compound & symmetry & method & result \\
\hline
Sr$_2$Pd$_3$PtSi$_4$ & P$\bar{4}$m2, tetragonal & ML-r2SCAN meta-GGA & color coordinate L* 83.9 \\
Zn$_{24}$Ag$_4$PdRh$_3$ & Pmma, orthorhombic & ML-r2SCAN meta-GGA & imaginary dielectric function ε$_2$ (interband only) at 0.75 eV 63 \\
AgHgI$_3$ & Cmc2$_1$, orthorhombic & ML-r2SCAN with spin–orbit coupling & energy separation of the spin-split valence bands 1.90 meV \\
RbTlCoBr4 & P21/m & ML-r2SCAN+U+rVV10 & effective mass of electrons along the crystallographic c axis 15.7 mₑ \\